Machine-learning estimates, not calculations

IrO2 (100) [P42/mnm]/HfRu (111) [Pm-3m] was studied in ML-r²SCAN+rVV10, where its work per unit area to separate the interface into two free surfaces equals 4.8 J/m².
Within ML-r²SCAN+rVV10, MoO2 (101) [P42/mnm]/LaRh (001) [Cmcm] is found to have a work per unit area to separate the interface into two free surfaces of 2.6 J/m².
CaTi2O4 (001) [Cmcm]/Ba2ZnSb2 (011) [Ibam] was studied in ML-r²SCAN+rVV10 (remark: this method failed a lab check: work of separation), where its work per unit area to separate the interface into two free surfaces equals 0.9 J/m².
Within ML-r²SCAN+rVV10, AlB2 (10-11) [P6/mmm]/TaMoN (001) [P4/nmm] is found to have a work per unit area to separate the interface into two free surfaces of 1.5 J/m².
Within ML-r²SCAN+rVV10, YGa2 (0001) [P6/mmm]/HoHg (110) [Pm-3m] is found to have a work per unit area to separate the interface into two free surfaces of 2.3 J/m².
Within ML-r²SCAN+rVV10, TiIr3 (110) [Pm-3m]/TlInS2 (10-12) [P63/mmc] (remark: this method failed a lab check: work of separation) is found to have a work per unit area to separate the interface into two free surfaces of 2.5 J/m².
Within ML-r²SCAN+rVV10, Pnma IrSi(011) on P63/mmc Ti2GaN(10-11) is found to have a work per unit area to separate the interface into two free surfaces of 3.1 J/m².
Within ML-r²SCAN+rVV10, TaSi2 (10-10) [P6422]/ZrIr3 (110) [Pm-3m] is found to have a work per unit area to separate the interface into two free surfaces of 5.7 J/m².
Within ML-r²SCAN+rVV10, YPd3 (100) [Pm-3m]/Pd13Te3 (100) [Fd-3m] is found to have a work per unit area to separate the interface into two free surfaces of 3.3 J/m².
Within ML-r²SCAN+rVV10, TiSb2 (101) [I4/mcm]/ThGe (100) [Fm-3m] is found to have a work per unit area to separate the interface into two free surfaces of 1.6 J/m².
Within ML-r²SCAN+rVV10, TiAlN2 (001) [P4/mmm] [rock salt (100)]/Th (100) [Fm-3m] is found to have a work per unit area to separate the interface into two free surfaces of 1.9 J/m².
Within ML-r²SCAN+rVV10, Au (111) [Fm-3m]/BaO2H2 (001) [P21/c] (remark: this method failed a lab check: work of separation) is found to have a work per unit area to separate the interface into two free surfaces of 0.6 J/m².
Within ML-r²SCAN+rVV10, PrPt2 (100) [Fd-3m]/Fe (110) [Im-3m] is found to have a work per unit area to separate the interface into two free surfaces of 3.6 J/m².
Within ML-r²SCAN+rVV10, Ta2C (10-10) [P-3m1]/Mg3Sb2 (01-11) [P-3m1] (remark: this method failed a lab check: work of separation) is found to have a work per unit area to separate the interface into two free surfaces of 2.4 J/m².
Within ML-r²SCAN+rVV10, V(110) on Sr-ended SrVO3(001) (cubic perovskite structure) (remark: this method has passed no lab check, and failed one on pairs that react) is found to have a reversible work per unit area to separate the interface into two free surfaces of 1.7 J/m².
AlInN2 (100) [Pmc21] [wurtzite (11-20)]/TcP3 (100) [Pnma] was studied in ML-r²SCAN+rVV10, where its work per unit area to separate the interface into two free surfaces equals 2.2 J/m².